ML-r²SCAN+rVV10 gives SrMg2Bi2 (space group P-3m1) (at 300 K) an isotopically pure lattice thermal conductivity of 6.0 W/m·K.

ML-r²SCAN gives NaLi3Al20 (space group I-4m2, tetragonal) an orientation-averaged linear expansion coefficient α(300 K) of 18.7 ppm/°C.

ML-r²SCAN+rVV10 predicts that Cs2AgVSe2S2 (space group Fdd2, orthorhombic) (temperature: 300) has an isotopically pure average lattice thermal conductivity at room temperature (r2SCAN, BTE) of 0.34 W/m·K.

ML-r²SCAN+rVV10 gives the (01-12) surface of LaMgSiPS6 (space group R3) an IP of 5.89 eV.

ML-RPBE gives the (10-1) surface of Ta2MoC2 (space group C2/c) a ΔE_H (RPBE) of -0.48 eV.

ML-r²SCAN+rVV10 gives a neutral sulfur vacancy defect in stannite Cu2HgSnS4 (S-rich limit) a ΔEf of 1.49 eV.

ML-r²SCAN+rVV10 predicts that TiSi(210) on top of NdPt2(100), lattice match 3 (remark: this method failed a lab check) has a work per unit area to separate the interface into two free surfaces of 2.84 J/m2.

ML-r²SCAN gives In3O5 (space group P1, triclinic) an E_form of -1.64 eV atom⁻¹.

ML-r²SCAN with HSE06 band edges gives a HfMo2 contact to Si(111), with interfacial As (remark: this method failed a lab check) an electron injection barrier of 0.35 eV.

ML-HSE06 gives Ca6NiBi2 (space group P-62m, hexagonal) an estimated bandgap of 0.00 eV.

ML-HSE06 gives Ba3AlO4F(010) (space group Pnma, orthorhombic) (from the bulk band edges) an IP of 3.93 eV.

ML-r²SCAN gives Ba2AlSbO2(001) (space group Pnma, orthorhombic) an IP of 2.47 eV.